According to ML-r2SCAN+rVV10, Cs3NaBr4 (Cmmm) has a mean electron effective mass of 0.38 m_e. According to ML-r2SCAN+rVV10 with HSE06 band edges, the lithium interstitial in zirconium disulfide (P-3m1) (remark: further charges may be stable) has a transition level above valence band (+1/0) of 1.68 eV. According to ML-r2SCAN+rVV10, glassy Bi0.29Se0.61S0.1 (remark: a learned potential made the glass) has a density of 5.60 g/cm³. According to ML-r2SCAN+rVV10, a MoGe2(001) (Pnma)/Ti6O(0001) (P-31c) stack (remark: this method failed a lab check) has a work of separation of 4.34 J/m². At the ML-r2SCAN meta-GGA level, glassy AlZrOxNy (Al:Zr = 93:7, O:N = 88:12) (remark: a learned potential made the glass) shows a static dielectric constant of 9.8. According to ML-r2SCAN+rVV10 with HSE06 band edges, Cs2S(001) (Pnma) grown on ZnSe(100) (F-43m) has a valence offset (film less substrate) of 0.30 eV. At the ML-r2SCAN meta-GGA level, Y6O8S (R-3) (remark: without LO-TO splitting) shows a highest zone-center phonon frequency of 578 cm-1. At the ML-r2SCAN meta-GGA level, the (01-12) face of SrGa2Bi2O7 (R32) (from the bulk band edges) shows an ionization energy of 6.20 eV.